Wherever a method is named below, the value is a machine-learned estimate of what it would give, not a calculation or measurement. Some random noise has been added.

ML-estimated HSE06 pair binding energy (energy of the isolated neutral defects minus that of the neutral pair) for a single Mo vacancy and one B atom in place of a host Mo atom in adjacent positions in the bulk 2H-MoS2 lattice: about 1.5 eV.
Next is In on the Si sublattice in the interfacial region of TaGe2/Si(001) (remark: an idealized interface), where ML-estimated r2SCAN puts the segregation energy (energy change on moving the dopant from inside the semiconductor to its most stable interface site) at -1.4 eV.
Next is Pd(001) in contact with BaO-ended cubic perovskite-type BaTiO3(001) across an interface containing 11.3 P atoms per square nanometre (remark: not checked against measurements), where ML-estimated r2SCAN puts the relaxed interfacial work of separation at about 0.69 J/m².
According to ML-estimated HSE06, the total cluster binding energy for the vacancy-dopant cluster SeSi3V in germanium (remark: all defects neutral) equals 2.1 eV.
We consider interstitial Mn placed at the V-on-SiGe(110) interface (remark: an idealized interface), for which the ML-estimated r2SCAN interfacial segregation energy (energy at the preferred interface site, taking the semiconductor interior as zero) is -2.79 eV.
Q: What is the ML-estimated HSE06 binding energy (drop in energy from two distant neutral defects to one neutral pair) for a complex of a single Cl atom replacing S and interstitial O at nearest-neighbour separation in WS2 (P63/mmc)? A: 0.4 eV.
What does ML-estimated r2SCAN give for the separation energy per unit area (after relaxation, impurity kept on the side that minimizes the energy) of the Co(0001)/Al-ended Ti2AlN(0001) (211 MAX structure) boundary decorated with 7.3 atoms/nm² of O (remark: not checked against measurements)? about 2.36 J/m².
According to ML-estimated r2SCAN, the segregation energy (best interface site versus semiconductor bulk, negative values favour pile-up) for interstitial Cu at the interface of Si(111) with an overlayer of In (remark: an idealized interface) equals -1.24 eV.
The ML-estimated HSE06 neutral complex binding energy for Br occupying one As site adjacent to substitutional P on the As site in zinc-blende GaAs is 0.5 eV.
